Neural-network predictions for materials that may not exist.

| compound | symmetry | theory | imaginary dielectric function ε2 (interband only) at 5 eV |
|---|---|---|---|
| Sr3Zn7Ag4Au7 | Pm | ML-r²SCAN | 4.57 |
| W₃S₄ | R3̄m | ML-r²SCAN | 9.6 |
| ScMgPd2As2 | P-3m1 | ML-r²SCAN | 7.68 |
| Y₂RuIrCo | Imm2 | ML-r²SCAN | 7.71 |
| PrSi | Pnma | ML-r²SCAN | 9.4 |
| La₄Mg₁₀Al₂₁ | C2/m | ML-r²SCAN | 3.98 |
| Ca₃La₃SiTe₅ | P3̄m1 | ML-r2SCAN+rVV10 | 8.49 |
| Pm₈TaVSi₃Ge₃ | C2 | ML-r²SCAN | 8.9 |
| AgGe₅ | Cmmm | ML-r²SCAN | 6.36 |
| Sc₂TiCo | P4/mmm | ML-r²SCAN | 6.79 |
| Sn₃Co | I4/mmm | ML-r²SCAN | 6.63 |
| Pd8Au2Ga | P-6m2 | ML-r²SCAN | 5.35 |